# Values estimated by a neural network (not first-principles results)

ML-DFT (r2SCAN) gives Mg2AuGa2 (space group P4/mbm, no. 127) an imaginary dielectric function ε2 (interband only) at 3 eV of 15.1.

ML-DFT (r2SCAN) gives Be2Ge2As3P (space group C2, no. 5) (at a temperature of 300 K) a κ_lat (c axis) of 46 W/mK.